# Values estimated by a neural network for known or invented materials (not first-principles results)

Formula; Symmetry; System; Functional; Remark; Result
Cs2RbVOF5; I4mm, tetragonal; (103) face; ML-r²SCAN+U; -; surface energy per unit area 0.28 J/m^2
Ti2NbAl5; P4/mbm, tetragonal; -; ML-r2SCAN; -; heat of formation -0.42 eV atom⁻¹
GaP (110)/LaOBr (001) junction; -; -; ML-r²SCAN+rVV10 with HSE06 band edges; -; valence-band edge of GaP above that of LaOBr 2.01 eV
SnS monolayer on a Cu (110) electrode; -; -; ML-r²SCAN+rVV10 with HSE06 band edges; this method failed a lab check; Schottky barrier to the conduction band 0.72 eV
Mn2CePtO6; P312, trigonal; -; ML-r2SCAN; without LO-TO splitting; maximum zone-center phonon frequency (no LO-TO splitting) 606 cm⁻¹
La2ZnAg3Ga4; P-4m2, tetragonal; -; ML-r2SCAN; -; heat of formation -0.46 eV atom⁻¹
Mg3Mn2H16; P-4, tetragonal; -; ML-HSE06; -; predicted E_gap 3.47 eV
In0.25Ga0.75As0.125Sb0.875–In0.3125Al0.6875As heterointerface (substrate: GaSb(001)); -; -; ML-HSE06 + SOC; this method failed a lab check; conduction-band edge of In0.3125Al0.6875As above that of In0.25Ga0.75As0.125Sb0.875 0.16 eV